Surrogate-model predictions

HfZrO4 (Pc), interstitial N beside a B atom occupying a Hf site, an ordered alloy / estimated HSE06 / association energy for B_Hf(-1) + N_i(+1) → B_Hf–N_i(0): 1.8 eV
monoclinic ZrO2, complex of one Ag atom in place of a host Zr atom and C occupying one O site at nearest-neighbour separation / ML-HSE06 / binding energy when E_F lies at mid-gap: 4.14 eV
bixbyite In2O3, Cd_In-Ti_In pair / surrogate HSE06 / fixed-charge binding energy for Cd_In(+1) + Ti_In(+1) → Cd_In–Ti_In(+2): -0.05 eV
zinc-blende GaAs (F-43m), H_i interstitial beside Ta at a Ga site / estimated HSE06 / energy lowering upon pairing, Ta_Ga(0) + H_i(-1) → Ta_Ga–H_i(-1): 0.59 eV